Within ML-DFT-r2SCAN, BAs (110) with a Pt₅Ga₃ overlayer is found to have an interface energy per unit area of 0.97 J m-2.

Within ML-DFT-HSE06, orthorhombic Ca₃GeO₅ (Imma, #74) is found to have an estimated electronic band gap of 4.35 eV.

Within ML-DFT-HSE06, amorphous Al₀.₅₄Si₀.₄₆O₁.₃₆₈N₀.₂₄₁ (remark: a learned potential made the glass) is found to have an estimated Eg including tail states of 4.67 eV.

a-Al₀.₉Y₀.₁O₀.₉₁N₀.₃₉ deposited on GaN was studied in ML-r2SCAN with hybrid band edges (remark: a learned potential made the glass; this method failed a lab check), where its electron tunneling barrier equals 1.84 eV.

Within ML-DFT-HSE06, amorphous Si84Y16 oxynitride with 10% N (remark: a learned potential made the glass) is found to have an estimated Eg including tail states of 5.07 eV.

Within an ML model of a learned potential, amorphous Mg/La-doped SiO2 (9 cation % Mg and 8 cation % La) is found to have a ρ of 2.58 g/cc.

the SrSnO₃–BiInO₃ heterointerface, (001) orientation, at the in-plane lattice constant of LaInO₃ was studied in an ML model of a dielectric-dependent hybrid + SOC (remark: this method failed a lab check), where its conduction-band offset (BiInO₃ minus SrSnO₃) equals 0.71 eV.

Within ML-DFT-HSE06, a (1 0 0) slab of monoclinic Cd₂Sn₂As₃P (C2, #5) (from the bulk band edges) is found to have an ionisation energy of 5.27 eV.

Sn replacing In in orthorhombic InSi₂P (Pmn2₁, #31) (in the growth that favours it most) was studied in ML-r2SCAN+rVV10 with HSE06 band edges (remark: further charges may be stable), where its defect formation energy with EF halfway between the VBM and CBM equals 0.29 eV.

A (1 1 1) slab of cubic barium yttrium boride BaYB₁₂ (Fm3̄m, #225) was studied in an ML model of the study of adsorption in HSE06 (starting from r2SCAN+rVV10's structures), where its ΔE_S* (HSE06) equals -1.77 eV.

rhombohedral magnesium copper germanide MgCu₄Ge₂ (R3̄m, #166) was studied in ML-DFT-r2SCAN, where its room-temperature resistivity equals 13.0 micro-ohm cm.

Within ML-r2SCAN+rVV10, a cubic MgAg (100)/InSe (0001) (P6̄m2) stack (remark: this method failed a lab check) is found to have a work of separation of 0.75 J m-2.

the In₀.₁₈₇₅Al₀.₅₆₂₅Ga₀.₂₅Sb–AlSb heterointerface, (001) orientation, at the in-plane lattice constant of In₀.₁₂₅Al₀.₈₇₅Sb was studied in ML-HSE06 + SOC (remark: this method failed a lab check), where its valence-band offset (In₀.₁₈₇₅Al₀.₅₆₂₅Ga₀.₂₅Sb minus AlSb) equals 0.20 eV.

A (0 1 0) slab of orthorhombic tantalum digermanide (Fddd, #70) was studied in ML-DFT (LDA), where its workfunction equals 4.58 eV.

monoclinic Zr₃Zn₃Si₆Pd₄Pt₂ (Cm, #8) was studied in ML-r2SCAN+rVV10, where its bulk elastic modulus equals 161 GPa.

orthorhombic strontium zinc germanide Sr₃ZnGe₂ (Pnma, #62) was studied in ML-DFT-HSE06, where its estimated electronic band gap equals 0.07 eV.